Ruddlesden–Popper Ba₃Zr₂O₇, erbium replacing barium | ML-r²SCAN with HSE06 band edges (remark: further charges may be stable; 4f levels left out) | transition level above valence band (+1/0) 4.69 eV
Na₂SrGeS₄ (No. 42), nickel replacing germanium | ML-DD-RSH-CAM (remark: further charges may be stable) | transition level above valence band (+1/0) 0.64 eV
diamond (C), magnesium substitutional | ML-DFT-r2SCAN (remark: further charges may be stable) | transition level above valence band (+1/0) 1.23 eV
NiGa₂O₄ (No. 91), nitrogen replacing oxygen | ML-DFT-HSE06 (remark: further charges may be stable) | transition level above valence band (+1/0) 0.70 eV
Cs2HfSe3 (P21/m), Se vacancy | ML-DD-RSH-CAM (remark: further charges may be stable) | transition level above valence band (+1/0) 2.55 eV
LaSiP₃ (No. 14), selenium replacing phosphorus | ML-r²SCAN with HSE06 band edges (remark: further charges may be stable) | transition level above valence band (+1/0) 1.24 eV
RuPS (P21/c), O on S's site | ML-DD-RSH-CAM (remark: further charges may be stable) | transition level above valence band (+1/0) 0.36 eV
Sr2SiSe4 (Ama2), Se on Si's site | ML-r²SCAN+rVV10 with HSE06 band edges (remark: further charges may be stable) | transition level above valence band (+1/0) 0.98 eV
ZnSnP2 (I-42d), Pm on Zn's site | ML-DFT-HSE06 (remark: further charges may be stable; 4f levels left out) | transition level above valence band (+1/0) 1.58 eV
RbCdCl₃ (No. 62), silver replacing cadmium | ML-r²SCAN+rVV10 with HSE06 band edges (remark: further charges may be stable) | transition level above valence band (+1/0) 0.87 eV
Cd₅Ge₃O₁₁ (No. 2), native oxygen interstitial | ML-DFT-HSE06 (remark: further charges may be stable) | transition level above valence band (+1/0) 0.96 eV
BaZnO₂ (No. 166), native oxygen interstitial | ML-DFT-HSE06 (remark: further charges may be stable) | transition level above valence band (+1/0) 0.42 eV
Ba₃W₂O₉ (No. 166), praseodymium replacing barium | ML-DD-RSH-CAM (remark: further charges may be stable; 4f levels left out) | transition level above valence band (+1/0) 4.75 eV
RbGaCr2O8 (C2/m), Ba on Rb's site | ML-DFT-HSE06 (remark: further charges may be stable) | transition level above valence band (+1/0) 2.63 eV
BaMg₅As₄ (No. 164), neodymium replacing barium | ML-DFT-HSE06 (remark: further charges may be stable; 4f levels left out) | transition level above valence band (+1/0) 1.37 eV
LaZrNiB₃O₉ (No. 2), titanium replacing lanthanum | ML-DFT-HSE06 (remark: further charges may be stable) | transition level above valence band (+1/0) 2.51 eV